Surrogate-model predictions

4H-silicon carbide, Mn_i–N_i center / ML-hybrid DFT (HSE06) (remark: shallow levels aren't counted) / transition level above valence band (+1/0): 1.88 eV
α-Al2O3 (R-3c), S on O's site next to interstitial C / ML-hybrid DFT (HSE06) (remark: shallow levels aren't counted) / transition level above valence band (+4/+2): 2.3 eV